Surrogate-model predictions

zircon-type ZrSiO$_{4}$, v$_{Si}$-Mo$_{Zr}$ associate
functional: estimated HSE06
pair binding energy for (Mo$_{Zr}$–v$_{Si}$)$^{+2}$ formed from Mo$_{Zr}^{+2}$ + v$_{Si}^{0}$ (energy cost of separating the pair): 0.24 eV

α-aluminum oxide, v$_{O}$-Sc$_{Al}$ associate
functional: estimated HSE06
pair binding energy for (Sc$_{Al}$–v$_{O}$)$^{+2}$ formed from Sc$_{Al}^{0}$ + v$_{O}^{+2}$ (energy cost of separating the pair): 0.36 eV

2H-tungsten diselenide [P6$_{3}$/mmc, no. 194], Fe$_{i}$-C$_{i}$ associate
functional: ML-estimated HSE06
pair binding energy for (C$_{i}$–Fe$_{i}$)$^{+2}$ formed from C$_{i}^{+1}$ + Fe$_{i}^{+1}$ (energy cost of separating the pair): 0.34 eV

zinc-blende gallium arsenide, Fe$_{i}$-Cu$_{Ga}$ associate
functional: ML-HSE06
remark: shallow levels aren't counted
acceptor level (-1/0) above E$_{v}$: 0.36 eV

α-quartz GeO2 [P3121], interstitial Co next to interstitial N
functional: estimated HSE06
remark: shallow levels aren't counted
acceptor level (-1/0) above E$_{v}$: 4.61 eV

monoclinic HfO2 [P21/c], K on Hf's site next to interstitial Na
functional: ML-HSE06
pair binding energy for Fermi energy at the conduction band edge (energy cost of separating the pair): 0.7 eV

cubic diamond (carbon), vanadium at an interstitial site adjacent to manganese at an interstitial site
functional: ML-HSE06
remark: shallow levels aren't counted
acceptor level (-1/0) above E$_{v}$: 5.25 eV

monoclinic zirconium dioxide [P2$_{1}$/c, no. 14], Zr$_{O}$-Si$_{Zr}$ associate
functional: ML-predicted HSE06
remark: shallow levels aren't counted
acceptor level (-1/0) below E$_{c}$: 0.52 eV

B4 zinc oxide, S$_{O}$-Be$_{Zn}$ associate
functional: ML-predicted HSE06
pair binding energy for (Be$_{Zn}$–S$_{O}$)$^{+4}$ formed from Be$_{Zn}^{+1}$ + S$_{O}^{+2}$ + h⁺ (energy cost of separating the pair): 0.86 eV

zinc-blende silicon carbide, P$_{Si}$-K$_{C}$ associate
functional: ML-predicted HSE06
remark: shallow levels aren't counted
double donor level (+1/+2) above E$_{v}$: 0.55 eV

wurtzite gallium nitride [P6$_{3}$mc, no. 186], Te$_{N}$-Fe$_{Ga}$ associate
functional: ML-predicted HSE06
pair binding energy for (Fe$_{Ga}$–Te$_{N}$)$^{0}$ formed from Fe$_{Ga}^{-1}$ + Te$_{N}^{+1}$ (energy cost of separating the pair): 1.11 eV

wurtzite beryllium oxide, Ga$_{Be}$-Cl$_{O}$ associate
functional: ML-estimated HSE06
pair binding energy for (Cl$_{O}$–Ga$_{Be}$)$^{-2}$ formed from Cl$_{O}^{-1}$ + Ga$_{Be}^{-1}$ (energy cost of separating the pair): 2.62 eV

β-gallium(III) oxide [C2/m, no. 12], Li$_{i}$-Sc$_{Ga}$ associate
functional: estimated HSE06
pair binding energy for neutral pair from neutral constituents (energy cost of separating the pair): 0.06 eV

diamond cubic silicon [Fd$\bar{3}$m, no. 227], Fe$_{i}$-Cr$_{i}$ associate
functional: surrogate HSE06
pair binding energy for Fermi energy at the valence band edge (energy cost of separating the pair): 0.14 eV

C-type yttria, N$_{i}$-La$_{Y}$ associate
functional: surrogate HSE06
pair binding energy for (La$_{Y}$–N$_{i}$)$^{-1}$ formed from La$_{Y}^{0}$ + N$_{i}^{-1}$ (energy cost of separating the pair): 0.25 eV

rock-salt zirconium nitride, vacancy-mediated sulfur diffusion on the nitrogen sublattice
functional: surrogate r2SCAN
migration barrier: 3.91 eV

β-silicon nitride, v$_{Si}$-B$_{Si}$ associate
functional: estimated HSE06
remark: shallow levels aren't counted
acceptor level (-1/0) below E$_{c}$: 4.44 eV

quartz (silica) [P3$_{2}$21, no. 154], S$_{O}$-P$_{Si}$ associate
functional: ML-HSE06
pair binding energy for (P$_{Si}$–S$_{O}$)$^{-1}$ formed from P$_{Si}^{-1}$ + S$_{O}^{0}$ (energy cost of separating the pair): 1.2 eV

cubic gallium phosphide, Co$_{i}$-Zn$_{Ga}$ associate
functional: ML-HSE06
pair binding energy for neutral pair from neutral constituents (energy cost of separating the pair): 2.44 eV

2H-tungsten disulfide [P6$_{3}$/mmc, no. 194], F$_{i}$-Mo$_{W}$ associate
functional: ML-estimated HSE06
pair binding energy for Fermi energy at mid-gap (energy cost of separating the pair): -0.07 eV

fluorite-type calcium fluoride, yttrium diffusing interstitially, charge state +3
functional: ML-estimated r2SCAN
migration barrier: 2.88 eV

wurtzite AlN [P63mc], Be on Al's site next to Fe on Al's site
functional: surrogate HSE06
pair binding energy for (Be$_{Al}$–Fe$_{Al}$)$^{-1}$ formed from Be$_{Al}^{-1}$ + Fe$_{Al}^{0}$ (energy cost of separating the pair): 0.11 eV

α-SnO [P4/nmm], Mg on Sn's site next to interstitial Li
functional: surrogate HSE06
pair binding energy for neutral pair from neutral constituents (energy cost of separating the pair): 0.41 eV

rutile tin dioxide, nitrogen diffusing interstitially, charge state +2
functional: estimated HSE06
migration barrier: 1.19 eV